SnBa₃Ge₃Se (Pnma), substitutional Sb impurity at the Sn site (Sb_Sn), defect formation energy minimized over growth conditions; ML-r2SCAN with HSE06 band edges (remark: further charges may be stable); midgap formation energy 0.55 eV
In₂CdAg₂S₅ (Cm), substitutional Sb impurity at the S site (Sb_S); an ML model of the study of a defect (r2SCAN, against HSE06's band edges) (remark: further charges may be stable); defect formation energy at mid-gap under the most favorable growth conditions 1.34 eV
MgCd3Te4 (Amm2), interstitial Cu, in the growth that favours it most; ML-r2SCAN+rVV10 with HSE06 band edges (remark: further charges may be stable); midgap formation energy 1.07 eV
SnZn₂SiAs₄ (I4̄), substitutional vanadium impurity at the Si site, defect formation energy minimized over growth conditions; ML-r2SCAN with HSE06 band edges (remark: further charges may be stable); midgap formation energy 1.03 eV